{"compound": "La8AlAg2Pd18", "space_group": "R-3m", "method": "ML-r²SCAN", "−ε_1/ε_2 at 633 nm": 0.0}
{"compound": "HfTa5Mo6", "space_group": "Immm", "method": "ML-r²SCAN", "−ε_1/ε_2 at 633 nm": 0.3}
{"compound": "MnBe4Nb6Mo", "space_group": "Cmmm", "method": "ML-r²SCAN", "−ε_1/ε_2 at 633 nm": 0.1}
{"compound": "Zr2Pt13Au", "space_group": "C2221", "method": "ML-r²SCAN", "−ε_1/ε_2 at 633 nm": 0.1}
{"compound": "La7Zn11NiAu6", "space_group": "P3m1", "method": "ML-r²SCAN", "−ε_1/ε_2 at 633 nm": 0.4}
{"compound": "TiVW4ReAl", "space_group": "Pmm2", "method": "ML-r²SCAN", "−ε_1/ε_2 at 633 nm": 0.0}
{"compound": "BaAu2Sb2", "space_group": "P4/nmm", "method": "ML-r²SCAN", "−ε_1/ε_2 at 633 nm": 0.0}
{"compound": "PrCoGe7Rh3", "space_group": "I4mm", "method": "ML-r²SCAN", "−ε_1/ε_2 at 633 nm": 0.0}
{"compound": "SrPd2In2", "space_group": "P4/nmm", "method": "ML-r²SCAN", "−ε_1/ε_2 at 633 nm": 1.4}
{"compound": "Ta2V3Ga", "space_group": "P63/mmc", "method": "ML-r²SCAN", "−ε_1/ε_2 at 633 nm": 0.0}
{"compound": "Pt2Mg3Au9", "space_group": "C222", "method": "ML-r²SCAN", "−ε_1/ε_2 at 633 nm": 0.5}
{"compound": "Ti5ZnAgGe2Ru", "space_group": "R3m", "method": "ML-r²SCAN", "−ε_1/ε_2 at 633 nm": 0.0}
{"compound": "Sc3Au2Al3", "space_group": "P-62m", "method": "ML-r²SCAN", "−ε_1/ε_2 at 633 nm": 0.4}
{"compound": "SrAgAuRh", "space_group": "R3m", "method": "ML-r²SCAN", "−ε_1/ε_2 at 633 nm": 0.1}
{"compound": "Mg4Mn3Fe6Tc2Pd3", "space_group": "P2/m", "method": "ML-r²SCAN", "−ε_1/ε_2 at 633 nm": 0.2}
{"compound": "La3Ir2Zn4", "space_group": "C2/m", "method": "ML-r²SCAN", "−ε_1/ε_2 at 633 nm": 0.2}
{"compound": "BaSrPt2Ga2", "space_group": "P-3m1", "method": "ML-r²SCAN+rVV10", "−ε_1/ε_2 at 633 nm": 0.5}
{"compound": "Pt2YAl", "space_group": "P4/mmm", "method": "ML-r²SCAN", "−ε_1/ε_2 at 633 nm": 0.3}
{"compound": "TeMgY4", "space_group": "P6/mmm", "method": "ML-r²SCAN", "−ε_1/ε_2 at 633 nm": 0.1}
{"compound": "Pd5Ga2O8", "space_group": "C2/m", "method": "ML-r²SCAN", "−ε_1/ε_2 at 633 nm": 0.0}
{"compound": "Pt3AgZn4", "space_group": "Pmmm", "method": "ML-r²SCAN", "−ε_1/ε_2 at 633 nm": 0.8}
{"compound": "Y6Al3Sn3Pd10", "space_group": "P21/c", "method": "ML-r²SCAN", "−ε_1/ε_2 at 633 nm": 0.1}
{"compound": "Dy4Ga3Ni4GeRh4", "space_group": "P4mm", "method": "ML-r²SCAN", "−ε_1/ε_2 at 633 nm": 0.2}
{"compound": "Sr2Au3Ge", "space_group": "Pm", "method": "ML-r²SCAN", "−ε_1/ε_2 at 633 nm": 0.1}